Estimates, from a fitted model

Table. ML-estimated bulk modulus [GPa].
Ta0.97Sn0.95S2.772Se0.308: 46.7
TiHg2Se2S2: 34.6
CeGeO4: 171
K5HB2N4: 36.1
YbCo2Rh2: 164
Y1.78Cd0.22Sr2O7 (yttrium cadmium strontium oxide): 110
EuFe(GeO3)2: 104
monoclinic Mg3(AsO4)2 (P2_1/c): 81